Machine-learning estimates, not calculations

[estimated HSE] diamond cubic silicon, C–Cu complex (Cᵢ–Cuᵢ) (remark: shallow levels aren't counted): transition level above valence band (+1/0) = 0.45 eV
[estimated HSE] α-quartz germanium oxide, Mg–K complex (Mg_Ge–Kᵢ) (remark: shallow levels aren't counted): transition level below conduction band (0/-1) = 3.21 eV
[surrogate HSE] monoclinic zirconium oxide (P2₁/c, No. 14), Li–Mn complex (Li_Zr–Mnᵢ): binding energy (positive if they attract) (Li_Zr(-1) + Mn_i(+3) → Li_Zr–Mn_i(+2)) = 2.89 eV
[ML-predicted HSE] α-aluminium oxide, Li–F complex (Li_Al–Fᵢ): binding energy (positive if they attract) (Li_Al(-2) + F_i(-1) → Li_Al–F_i(-3)) = -0.47 eV
[ML-predicted HSE] CuAu-type InGaAs₂, complex of a substitutional Zn impurity at the Ga site and interstitial vanadium, an ordered alloy: binding energy (positive if they attract) (between neutral defects) = 1.2 eV
[estimated HSE] CaF₂ (calcium fluoride) (Fm3̄m, No. 225), C–Si complex (C_Ca–Si_Ca) (remark: shallow levels aren't counted): transition level below conduction band (-4/-6) = 0.06 eV
[ML-predicted HSE] bixbyite indium sesquioxide, Be–Ca complex (Be_In–Ca_In) (remark: shallow levels aren't counted): transition level above valence band (+1/0) = 0.75 eV
[ML-predicted HSE] zircon-type ZrSiO₄, Fe–Se complex (Fe_Zr–Se_O) (remark: shallow levels aren't counted): transition level above valence band (+3/+2) = 0.12 eV
[surrogate HSE] baddeleyite-type hafnium dioxide, N–Si complex (N_O–Si_O) (remark: shallow levels aren't counted): transition level above valence band (+3/+1) = 2.93 eV
[ML-estimated r²SCAN] 4H-silicon carbide, N diffusing interstitially, q=+1: migration barrier = 2.46 eV
[ML-estimated HSE] cubic Y2O3 (Ia-3), La on Y's site next to Li on Y's site (remark: shallow levels aren't counted): transition level above valence band (0/-2) = 1.37 eV
[surrogate HSE] rutile stannic oxide (P4₂/mnm, No. 136), Cl–Sn complex (Clᵢ–Snᵢ): binding energy (positive if they attract) (Cl_i(+1) + Sn_i(+2) → Cl_i–Sn_i(+3)) = -0.19 eV
[ML-estimated HSE] ZB indium(III) phosphide, Li–P complex (Li_In–P_In): binding energy (positive if they attract) (Li_In(-1) + P_In(+2) → Li_In–P_In(+1)) = 0.92 eV
[ML-predicted HSE] zinc blende SiGe, complex of a substitutional B impurity at the Si site and a substitutional vanadium impurity at the Si site, an ordered alloy (remark: shallow levels aren't counted): transition level above valence band (0/-1) = 0.38 eV
[surrogate HSE] anatase TiO2 (I41/amd), Ga on Ti's site next to interstitial Cu: binding energy (positive if they attract) (Ga_Ti(0) + Cu_i(+2) → Ga_Ti–Cu_i(+2)) = 0.49 eV
[ML-estimated HSE] BN (F-43m), W on B's site next to a vacancy of B: binding energy (positive if they attract) (W_B(+2) + v_B(-1) → W_B–v_B(+1)) = 3.96 eV
[ML-predicted HSE] wurtzite aluminum nitride, In–Nb complex (In_Al–Nb_Al) (remark: shallow levels aren't counted): transition level above valence band (0/-1) = 5.2 eV
[ML-estimated HSE] HfZrO₄ (HZO) (Pc, No. 7), F–P complex (F_O–P_Hf), an ordered alloy (remark: shallow levels aren't counted): transition level above valence band (-2/-4) = 5.16 eV
[surrogate HSE] wurtzite gallium(III) nitride, Fe diffusing interstitially, q=+3: migration barrier = 1.63 eV
[ML-estimated r²SCAN] hcp ruthenium metal, Ru-vacancy-assisted migration of Ru-site S: migration barrier = 1.7 eV
[ML-predicted HSE] germanium-I, Be–In complex (Be_Ge–In_Ge): binding energy (positive if they attract) (Be_Ge(-2) + In_Ge(-1) → Be_Ge–In_Ge(-3)) = -0.71 eV
[ML-HSE] tetragonal strontium titanium oxide, La–Cr complex (La_Sr–Crᵢ) (remark: shallow levels aren't counted): transition level above valence band (+4/+3) = 1.48 eV
[ML-HSE] 2H-WS2 (P63/mmc), Al on W's site next to C on S's site: binding energy (positive if they attract) (Al_W(-2) + C_S(-1) → Al_W–C_S(-3)) = -0.44 eV
[surrogate r²SCAN] zinc blende ZnS, S-vacancy-assisted migration of S-site I, q=+3: migration barrier = 1.94 eV
[ML-HSE] α-quartz silicon dioxide (P3₂21, No. 154), Li–N complex (Li_Si–N_O): binding energy (positive if they attract) (Li_Si(+1) + N_O(0) → Li_Si–N_O(+1)) = 4.04 eV
[estimated HSE] β-silicon nitride, Be–P complex (Be_Si–P_Si): binding energy (positive if they attract) (Be_Si(-2) + P_Si(-1) → Be_Si–P_Si(-3)) = -0.5 eV
[surrogate HSE] hafnon (hafnium orthosilicate), Be–Sb complex (Be_Hf–Sb_Hf): binding energy (positive if they attract) (Be_Hf(0) + Sb_Hf(+1) → Be_Hf–Sb_Hf(+1)) = 0.28 eV
[ML-predicted HSE] C (carbon) (Fd3̄m, No. 227), B–vacancy complex (B_C–V_C): binding energy (positive if they attract) (B_C(-1) + v_C(0) → B_C–v_C(-1)) = 2.33 eV
[ML-estimated HSE] beta-gallia, Ta–Ti complex (Ta_Ga–Ti_Ga): binding energy (positive if they attract) (Ta_Ga(0) + Ti_Ga(0) → Ta_Ga–Ti_Ga(0)) = 0.08 eV
[ML-estimated HSE] wurtzite beryllia, C–H complex (C_O–Hᵢ) (remark: shallow levels aren't counted): transition level above valence band (+1/0) = 2.32 eV
[estimated HSE] InGaZnO₄ (IGZO) (P2/m, No. 10), Re–Y complex (Re_Zn–Y_Ga), an ordered alloy: binding energy (positive if they attract) (Re_Zn(+4) + Y_Ga(0) → Re_Zn–Y_Ga(+4)) = -0.02 eV
[surrogate r²SCAN] GaP (F-43m), W migration by the interstitial mechanism, zinc-blende, charge +2: migration barrier = 1.46 eV